Crystal; Space group; Functional; Elastic constant (C13) [GPa]
MgTiRh₁₆; R3̄m; ML-r2SCAN; 157
Y₅PdTe₄; I4/m; ML-r²SCAN+rVV10; 28
Mg₂MnPt₂CuAl₂; P4̄m2; ML-r2SCAN; 114
Ba3ZnSi2; P21/c; ML-r2SCAN; 17
CaRhAl₄; Pmma; ML-r2SCAN; 41
Sr₅LaMgIn₂NiPd₆; R3̄m; ML-r2SCAN; 36
Y₅CaSe₆; C2/m; ML-r2SCAN; 63
Sm₂AlGa₄RhAu₂; P3m1; ML-r2SCAN; 78
TlSc₃S₅; C2/m; ML-r2SCAN; 30
Ba₃Ca₂Tl₂P₅; P2₁; ML-r²SCAN+rVV10; 27
TeO; P2₁2₁2₁; ML-r²SCAN+rVV10; 11
Sr₂RhGe₃; P6̄m2; ML-r2SCAN; 32